# Neural-network predictions for real and hypothetical materials (not calculations)

Calculations on a Si_Ge center in trigonal GeO2 (P3121) (Δμ at the growth limit of lowest defect ΔH_f) with ML-r2SCAN with HSE06 band edges (remark: further charges may be stable) yield a formation energy ΔE_f with the Fermi level at the center of the bandgap of 0.00 eV.
With ML-r2SCAN+rVV10 with HSE06 band edges, we obtain for a Sb_Se center in rhombohedral InSe (R3m) (Δμ at the growth limit of lowest defect ΔH_f) (remark: further charges may be stable) a formation energy ΔE_f with the Fermi level at the center of the bandgap of 0.90 eV.
With ML-r2SCAN with HSE06 band edges, we obtain for a F_O center in orthorhombic ordered W0.6Mo0.4O3 (Pnma) (Δμ at the growth limit of lowest defect ΔH_f) (remark: further charges may be stable) a formation energy ΔE_f with the Fermi level at the center of the bandgap of -1.10 eV.
With ML-r2SCAN with HSE06 band edges, we obtain for O vacancy in VSbO4 (P212121) (in the growth that favours it most) (remark: further charges may be stable) a formation energy ΔE_f with the Fermi level at the center of the bandgap of 0.90 eV.
Calculations on Se on Cu's site in CuBTeSe (Cc) (in the growth that favours it most) with ML-r2SCAN with HSE06 band edges (remark: further charges may be stable) yield a formation energy ΔE_f with the Fermi level at the center of the bandgap of 2.53 eV.
With ML-r2SCAN+rVV10 with HSE06 band edges, we obtain for a V_Ca center in monoclinic Ca5P8 (C2/m) (Δμ at the growth limit of lowest defect ΔH_f) (remark: further charges may be stable) a formation energy ΔE_f with the Fermi level at the center of the bandgap of 2.03 eV.
Calculations on a V_O center in monoclinic NdSbO4 (C2/c) (Δμ at the growth limit of lowest defect ΔH_f) with ML-r2SCAN with HSE06 band edges (remark: further charges may be stable) yield a formation energy ΔE_f with the Fermi level at the center of the bandgap of 0.81 eV.
Calculations on Ge on P's site in K2AuP (Cmcm) (in the growth that favours it most) with ML-r2SCAN+rVV10 with HSE06 band edges (remark: further charges may be stable) yield a formation energy ΔE_f with the Fermi level at the center of the bandgap of 0.64 eV.
Calculations on N on Se's site in AgScSe2 (P-421m) with an ML model of the study of a defect (r2SCAN, against HSE06's band edges) (remark: further charges may be stable) yield an E_form (mid-gap Fermi level, growth conditions favoring the defect) of 1.73 eV.
Calculations on a Li_Ca center in trigonal CaCu2S2 (P-3m1) (Δμ at the growth limit of lowest defect ΔH_f) with ML-r2SCAN with HSE06 band edges (remark: further charges may be stable) yield a formation energy ΔE_f with the Fermi level at the center of the bandgap of -0.59 eV.
Calculations on a V_As center in seligmannite PbCuAsS3 (Δμ at the growth limit of lowest defect ΔH_f) with ML-r2SCAN+rVV10 with HSE06 band edges (remark: further charges may be stable) yield a formation energy ΔE_f with the Fermi level at the center of the bandgap of 1.23 eV.
With ML-r2SCAN with HSE06 band edges, we obtain for a W_S center in triclinic C12H4O2S5 (P-1) (Δμ at the growth limit of lowest defect ΔH_f) (remark: further charges may be stable) a formation energy ΔE_f with the Fermi level at the center of the bandgap of 5.08 eV.
Calculations on a H_i center in rhombohedral InGaO3 (R-3) with an ML model of the study of a defect (r2SCAN, against HSE06's band edges) (remark: further charges may be stable) yield an E_form (mid-gap Fermi level, growth conditions favoring the defect) of -0.26 eV.
Calculations on a Pb_Bi center in cubic Bi3Ga5O12 (Ia-3d) (Δμ at the growth limit of lowest defect ΔH_f) with ML-r2SCAN with HSE06 band edges (remark: further charges may be stable) yield a formation energy ΔE_f with the Fermi level at the center of the bandgap of -0.08 eV.
With ML-r2SCAN with HSE06 band edges, we obtain for an As_Sn center in tetragonal ZnSnAs2 (I-42d) (Δμ at the growth limit of lowest defect ΔH_f) (remark: further charges may be stable) a formation energy ΔE_f with the Fermi level at the center of the bandgap of 0.79 eV.
Calculations on Tb on Cu's site in LuCu6Ta7O22 (C2) (in the growth that favours it most) with ML-r2SCAN+rVV10 with HSE06 band edges (remark: further charges may be stable) yield a formation energy ΔE_f with the Fermi level at the center of the bandgap of 2.49 eV.